Compound; Symmetry; Method; ⟨mh*⟩ [m₀]
Li4PoO5; P-1, no. 2; ML-r2SCAN, averaged at 300 K, over all directions; 4